Predictions of a model fitted to DFT for materials that may not exist (not simulated directly):

ML-r2SCAN+U shifted to the HSE06 gap run on orthorhombic Ba2CuNiPt6O16 in Pmc2_1 finished: Abbe number = 15
ML-r2SCAN shifted to the HSE06 gap run on monoclinic Ba2VN3 in C2/c finished: Abbe number = 9
ML-r2SCAN+rVV10 shifted to the HSE06 gap run on triclinic C9H13AgO3 in P-1 finished: Abbe number = 42
ML-r2SCAN+U shifted to the HSE06 gap run on monoclinic BaTi9Ga6CoSeO27 in C2 finished: Abbe number = 17